Estimates for ideal, clean interfaces

Within ML-estimated r2SCAN+rVV10, LiRhO2 (10-14) covered by CsAu (100) is found to have a work of separation of 0.76 J m⁻². WS2 (0001) covered by Pd3Te2 (110) was studied in ML-estimated r2SCAN+rVV10 (remark: this method failed a lab check: work of separation), where its work of separation equals 0.34 J m⁻².